Approximate values from a learned model (not calculations)

amorphous boron silicon oxynitride (Si/(B+Si) = 0.47, N/(N+O) = 0.1) was studied in ML-r2SCAN+rVV10 (remark: a learned potential made the glass), where its Young's modulus E equals 47.4 GPa.